Machine-learned estimates follow: all values approximate what the named method would give, and none is a calculation or measurement. Some random noise has been added.

For the B–Na complex (B_i–Na_B) in zincblende BAs, ML-predicted HSE gives the binding energy of the complex (neutral defects, > 0 is attractive) as 5.31 eV.
The predicted film-substrate work of separation (including relaxation, with the impurity remaining on the surface where it is more stable) for CuPd(110) on YF$_3$(001) with sulfur at a dose of 9.2e14 cm^-2 between them (remark: this method failed a lab check: a work of adhesion's change between two substrates), using ML-predicted r2SCAN+rVV10, is 0.4 J m-2.
For Al(111) on β-silicon nitride-structured Si$_3$N$_4$(10$\bar{1}$0) with boron at a coverage of 1/4 ML between them (remark: not checked against measurements), the ML-predicted r²SCAN impurity-modified work of separation is about 2.1 J m-2.
If you need the total cluster binding energy for a vacancy whose nearest neighbours include one Sb and two Sn in Si (remark: all defects neutral), ML-predicted HSE gives about 3.41 eV.
Based on ML-predicted r2SCAN+rVV10, the impurity-modified work of separation for an interface holding 2.2 atoms/nm² of hydrogen between AgMg(110) and Si-terminated Ti$_3$SiC$_2$(0001) (remark: this method has passed no lab check, and failed one on pairs that react) is estimated at 1.88 J m-2.
Property: interfacial work of separation (both surfaces relaxed, impurity retained by the one that binds it more strongly); system: Cu(001) bonded to CoSi(110) with zirconium at an areal density of 9.2 nm^-2 in between (remark: not checked against measurements); ML-predicted r²SCAN value: 2.9 J m-2.
The ML-predicted HSE data give the pair binding energy (neutral defects, positive means attraction) for the Au_{Ge}–Ag_{i} pair in zinc blende Si0.5Ge0.5 (an ordered alloy) as 1.4 eV.
